# Machine-learning estimates for materials that may not exist

With ML-r²SCAN, we obtain for Zr₅TiCo₆ [C2/m] a permittivity at 633 nm (ε2) of 26. With ML-r²SCAN, we obtain for TaAl₄ [I4/m] an interband ε2 (1.25 eV) of 27. Calculations on Ni₆SiTe₂ [I4mm] with ML-r²SCAN yield a lowest plasma frequency of 1.6 eV. Calculations on Sc2ZrO5 [Pnma] with ML-r²SCAN yield a r2SCAN gap without the coupling of 3.5 eV.